diantimony trioxide [No. 12] by ML-HSE06 with spin-orbit coupling where it matters, over all directions → me* 0.72 m₀
HgAl2Cl8 [C2/c] by ML-r²SCAN+rVV10 → me* 1.20 m₀
RhSbS4 [Amm2] by ML-r²SCAN+rVV10 → me* 0.68 m₀
AlGeKO4 [No. 173] by ML-r2SCAN → me* 0.48 m₀
BLu3O6 [No. 148] by ML-r2SCAN → me* 0.51 m₀
C8H6Cl2O2 [P-1] by ML-r²SCAN+rVV10 → me* 4.6 m₀
LiDyP4O12 [I41/a] by ML-r2SCAN → me* 0.56 m₀
Cl3Cr4CuO15Te5 [No. 5] by ML-r2SCAN → me* 4.6 m₀
C22H24Pt2NiO8 [No. 2] by ML-r²SCAN+rVV10 → me* 5.3 m₀
AlNbO6Ti [No. 12] by ML-r2SCAN → me* 2.10 m₀
Al2PoTe2Zn [No. 139] by ML-HSE06 with spin-orbit coupling where it matters, over all directions → me* 0.28 m₀
C14H12N2O3 [No. 2] by ML-r²SCAN+rVV10 → me* 7.1 m₀
Br6CaFr2Ge [No. 225] by ML-r²SCAN+rVV10 → me* 0.54 m₀
F6NbZn [No. 62] by ML-r2SCAN → me* 18.1 m₀
ordered Cs0.5K0.5PaSbAs [No. 166] by ML-r²SCAN+rVV10 → me* 6.1 m₀
As6Cs2Te [No. 8] by ML-r²SCAN+rVV10 → me* 0.66 m₀